Output of a DFT surrogate for known or invented materials (not simulated directly):

With ML-r2SCAN+rVV10, we obtain for the (0001) surface of Mg4VO5 [R-3m] a specific surface energy of 2.35 J/m². Calculations on orthorhombic RhMo3Ta4(001) [No. 47] with ML-r2SCAN meta-GGA yield a specific surface energy of 2.73 J/m². With ML-r2SCAN meta-GGA, we obtain for triclinic lithium dimolybdate(010) [No. 2] a specific surface energy of 0.30 J/m². Calculations on cubic GaPtMgNa(100) [No. 216] with ML-DFT (PBEsol) yield a specific surface energy of 0.66 J/m². Calculations on tetragonal Re2SmGe2(116) [No. 139] with ML-r2SCAN meta-GGA yield a specific surface energy of 1.49 J/m². Calculations on cubic Sc2CdO4(310) [No. 227] with ML-r2SCAN meta-GGA yield a specific surface energy of 1.47 J/m². With ML-r2SCAN meta-GGA, we obtain for orthorhombic MoWZr4C2N2(100) [No. 51] a specific surface energy of 1.88 J/m². Calculations on orthorhombic PdBaSb2(001) [No. 63] with ML-r2SCAN+rVV10 yield a specific surface energy of 0.73 J/m². Calculations on monoclinic AuP4(001) [No. 14] with ML-r2SCAN meta-GGA yield a specific surface energy of 0.48 J/m². With ML-r2SCAN+rVV10, we obtain for monoclinic Pb2Te3(10-1) [No. 15] a specific surface energy of 0.30 J/m². With ML-r2SCAN+rVV10, we obtain for trigonal Si2Se3(0001) [No. 162] a specific surface energy of 0.13 J/m². Calculations on hexagonal AlGe2N3(10-13) [No. 187] with ML-r2SCAN meta-GGA yield a specific surface energy of 1.56 J/m². With ML-r2SCAN meta-GGA, we obtain for hexagonal ZrSc2Si6(10-11) [No. 191] a specific surface energy of 1.05 J/m². With ML-r2SCAN+rVV10, we obtain for orthorhombic NbTe5(011) [No. 63] a specific surface energy of 0.23 J/m². Calculations on the (10-14) surface of HfGeBr3Cl3 [R3] with ML-r2SCAN meta-GGA yield a specific surface energy of 0.07 J/m². With ML-r2SCAN meta-GGA, we obtain for tetragonal Pt7YSb2(101) [No. 139] a specific surface energy of 1.29 J/m². Calculations on monoclinic CuAg2PO4(001) [No. 4] with ML-r2SCAN+rVV10 yield a specific surface energy of 0.65 J/m². With ML-r2SCAN+rVV10, we obtain for the (100) surface of NaTlRuCl6 [C2] a specific surface energy of 0.18 J/m². Calculations on cubic SnHfRu2(111) [No. 225] with ML-r2SCAN meta-GGA yield a specific surface energy of 2.80 J/m². With ML-r2SCAN meta-GGA, we obtain for tetragonal Ga2BeTe2(101) [No. 141] a specific surface energy of 0.43 J/m². With ML-r2SCAN meta-GGA, we obtain for the (10-1) surface of La4CoC [P2/m] a specific surface energy of 0.58 J/m². Calculations on cubic AgCr3Ti3CN3(310) [No. 221] with ML-r2SCAN meta-GGA yield a specific surface energy of 2.01 J/m². Calculations on orthorhombic RbCu2Te2PdSe2(100) [No. 53] with ML-r2SCAN meta-GGA yield a specific surface energy of 0.22 J/m². Calculations on monoclinic GaZn2IrS4(010) [No. 8] with ML-r2SCAN meta-GGA yield a specific surface energy of 0.61 J/m².